* amorphous Ti26.1La5.6Bi3.1O65.2: ML-r²SCAN (remark: a learned potential made the glass) zero-frequency dielectric constant 31
* Ir3Ga3Sb4 (space group Im-3m): ML-HSE06 predicted bandgap 0.0 eV
* CaSiO3 (space group P21/c), lithium at the calcium position: ML-DD-RSH-CAM (remark: further charges may be stable) charge-state transition level (0/-1) referenced to the VBM 2.9 eV
* Cu2ZnSiTe4 (space group I-42m), neutral Te vacancy, Te-rich: ML-r²SCAN formation enthalpy 2.5 eV